ML estimates for real and hypothetical materials (not first-principles results):

- ordered Ca$_{0.5}$Ba$_{1.5}$Cu (space group C2/m), (11$\bar{2}$) face: an ML model of the study of adsorption in HSE06 (starting from r²SCAN+rVV10's structures) HSE06 ΔE$_{ads}$(H) -0.62 eV
- Ti$_5$GeSb$_2$ (space group I4/mcm), (111) face: an ML model of the study of adsorption in HSE06+D4 (starting from r²SCAN's structures) HSE06-D4 E$_{ad}$ of N -3.21 eV
- Mg6AuZn2 (space group P-3m1), (0001) surface: ML-r2SCAN DFT-r2SCAN adsorption energy of atomic hydrogen -0.06 eV
- TiNbRuRh (space group P-6m2), (10-13) surface: ML-RPBE adsorption energy of COOH calculated with the RPBE functional -1.74 eV
- BeZn$_3$Po$_4$ (space group P$\bar{4}$3m), (210) face: ML-r2SCAN DFT-r2SCAN adsorption energy of atomic hydrogen 0.81 eV
- Nb4C2AsP (space group P-6m2), (0001) surface: an ML model of the study of adsorption in HSE06 (starting from r²SCAN's structures) HSE06 ΔE$_{ads}$(S) -2.63 eV
- Hf$_3$Ge$_2$ (space group P4/mbm), (211) face: ML-RPBE adsorption energy of OH calculated with the RPBE functional -2.24 eV
- LaScMo$_3$S$_{12}$ (space group Pm), (001) face: ML-r2SCAN DFT-r2SCAN adsorption energy of atomic sulfur 0.58 eV